These calculated values have been blurred a little, so none is exact

## 4H-SiC [P63mc], Mg on the Si sublattice directly beside Ga occupying one Si site
approximate HSE06 results
-2/-3 transition level relative to the CBM (downward): 1.09 eV

## wurtzite AlN [P63mc], single Ge atom replacing Al adjacent to an interstitial N atom
approximate HSE06 results
remark: the host may rearrange around Ge_Al–N_i(-4); Ge_Al–N_i(-4) may not be converged
E_C − ε(-2/-4): 0.23 eV